TiPt₈/Si(110) interface, with interfacial S / ML-DFT-r2SCAN / interface energy per unit area -1.48 J/m2
NbRh/BAs(001) interface / ML-DFT-r2SCAN / interface energy per unit area 0.76 J/m2
NbS/AlN(0001) interface / ML-DFT-r2SCAN / interface energy per unit area 1.41 J/m2
Mo₃S₄/GaN(000-1) interface / ML-DFT-r2SCAN / interface energy per unit area 1.61 J/m2
Hf₅Si₃/Si(001) interface, with interfacial H / ML-DFT-r2SCAN / interface energy per unit area 0.93 J/m2
Hf/AlGaAs₂(001) interface / ML-DFT-r2SCAN / interface energy per unit area -0.41 J/m2
FeB4 on AlGaSb2(001) / ML-DFT-r2SCAN / interface energy per unit area 1.48 J/m2
Ti₂AlN/ZnTe(110) interface / ML-DFT-r2SCAN / interface energy per unit area -0.12 J/m2
Hf₄CuSi₄/4H-SiC(0001) interface / ML-DFT-r2SCAN / interface energy per unit area 1.75 J/m2
Y₂In/CdS(0001) interface / ML-DFT-r2SCAN / interface energy per unit area -2.93 J/m2
Co on AlN(0001) / ML-DFT-r2SCAN / interface energy per unit area 3.34 J/m2
PtCoO₂/GaN(10-10) interface / ML-DFT-r2SCAN / interface energy per unit area -0.34 J/m2
Na/BP(110) interface / ML-DFT-r2SCAN / interface energy per unit area 0.85 J/m2
MgEr on ZnS(110) / ML-DFT-r2SCAN / interface energy per unit area -2.62 J/m2
TiSi2 on CdTe(001) / ML-DFT-r2SCAN / interface energy per unit area 1.01 J/m2
Rh/Ga₂AsSb(001) interface / ML-DFT-r2SCAN / interface energy per unit area -0.46 J/m2
TiP/InGaAs₂(001) interface / ML-DFT-r2SCAN / interface energy per unit area 1.11 J/m2
Be/InGaP₂(110) interface / ML-DFT-r2SCAN / interface energy per unit area 1.58 J/m2
Ti₂Ga/Si(001) interface, with interfacial Y / ML-DFT-r2SCAN / interface energy per unit area 0.15 J/m2
AuZn on diamond(110) / ML-DFT-r2SCAN / interface energy per unit area 4.31 J/m2
MgPd/ZnO(0001) interface / ML-DFT-r2SCAN / interface energy per unit area -0.89 J/m2
RhSi/AlAs(110) interface / ML-DFT-r2SCAN / interface energy per unit area 1.27 J/m2
ZrNi₂Si₂/AlGaSb₂(001) interface / ML-DFT-r2SCAN / interface energy per unit area 1.07 J/m2
YPt₂/AlN(000-1) interface / ML-DFT-r2SCAN / interface energy per unit area 1.50 J/m2
InBi/ZnO(000-1) interface / ML-DFT-r2SCAN / interface energy per unit area 0.75 J/m2
Rh₂Ge/AlAs(110) interface / ML-DFT-r2SCAN / interface energy per unit area 0.60 J/m2
TiSi/GaSb(001) interface / ML-DFT-r2SCAN / interface energy per unit area 1.15 J/m2
VCoSi on InGaP2(001) / ML-DFT-r2SCAN / interface energy per unit area 1.28 J/m2
HfC on Si(110), with segregated Cl / ML-DFT-r2SCAN / interface energy per unit area 0.70 J/m2
NbAl₃/SiGe(110) interface / ML-DFT-r2SCAN / interface energy per unit area 1.29 J/m2
ErH2 on InGaP2(110) / ML-DFT-r2SCAN / interface energy per unit area -0.10 J/m2
ZrB2 on AlN(0001) / ML-DFT-r2SCAN / interface energy per unit area 2.33 J/m2